# Predictions of a model fitted to DFT (not simulated directly)

## Sr2Rh6ScB in #166
ML-DFT-r2SCAN results
remark: probably metallic, and in good metals electrons carry most of the heat
amorphous limit of the lattice thermal conductivity: 0.814 W/m-K

## Mo2In2C in #194
ML-DFT-r2SCAN results
remark: probably metallic, and in good metals electrons carry most of the heat
amorphous limit of the lattice thermal conductivity: 0.93 W/m-K

## La4GaSn3 in Pmm2
ML-DFT-r2SCAN results
remark: probably metallic, and in good metals electrons carry most of the heat
amorphous limit of the lattice thermal conductivity: 0.471 W/m-K

## Sc2RhGa in #123
ML-DFT-r2SCAN results
remark: probably metallic, and in good metals electrons carry most of the heat
amorphous limit of the lattice thermal conductivity: 0.85 W/m-K

## Ba5RhBi2 in #55
ML-r2SCAN+rVV10 results
remark: probably metallic, and in good metals electrons carry most of the heat
amorphous limit of the lattice thermal conductivity: 0.274 W/m-K

## CaY7InS5N2 in P-6m2
ML-DFT-r2SCAN results
remark: probably metallic, and in good metals electrons carry most of the heat
amorphous limit of the lattice thermal conductivity: 0.96 W/m-K

## CaCuCrSe3 in P21/m
ML-r2SCAN+rVV10 results
amorphous limit of the lattice thermal conductivity: 0.681 W/m-K

## CoNi5Zn4 in #123
ML-DFT-r2SCAN results
remark: probably metallic, and in good metals electrons carry most of the heat
amorphous limit of the lattice thermal conductivity: 1.23 W/m-K

## Ti6CrTe2 in P-62m
ML-DFT-r2SCAN results
remark: probably metallic, and in good metals electrons carry most of the heat
amorphous limit of the lattice thermal conductivity: 0.93 W/m-K

## TiSnPRu3 in #51
ML-DFT-r2SCAN results
remark: probably metallic, and in good metals electrons carry most of the heat
amorphous limit of the lattice thermal conductivity: 1.11 W/m-K

## Sr3Ba2Co4FeO15 in R-3m
ML-r2SCAN+U results
remark: probably metallic, and in good metals electrons carry most of the heat
amorphous limit of the lattice thermal conductivity: 1.36 W/m-K

## Au5IrPd4 in #123
ML-DFT-r2SCAN results
remark: probably metallic, and in good metals electrons carry most of the heat
amorphous limit of the lattice thermal conductivity: 0.593 W/m-K

## Ba2GaGe4PdRu2 in #8
ML-DFT-r2SCAN results
remark: probably metallic, and in good metals electrons carry most of the heat
amorphous limit of the lattice thermal conductivity: 0.609 W/m-K

## CaPN in #11
ML-DFT-r2SCAN results
amorphous limit of the lattice thermal conductivity: 1.32 W/m-K

## HfMn4Si3 in #123
ML-DFT-r2SCAN results
remark: probably metallic, and in good metals electrons carry most of the heat
amorphous limit of the lattice thermal conductivity: 1.27 W/m-K

## SrLa2Ta2As6 in I4/mmm
ML-DFT-r2SCAN results
remark: probably metallic, and in good metals electrons carry most of the heat
amorphous limit of the lattice thermal conductivity: 0.554 W/m-K